{"compound": "Ag₃TaS₄", "space_group": "P4̄3m", "system": "N substituting for S", "method": "ML-HSE", "remark": "further charges may be stable", "acceptor ionization energy (0/-) [eV]": 0.8}